ML-DFT (r2SCAN) predicts that a (001) slab of Ba4N4U in No. 12 has a work function of 2.6 eV. ML-DFT (r2SCAN) predicts that K3MnRh3S8 in No. 166 has a formation energy of -0.9 eV per atom.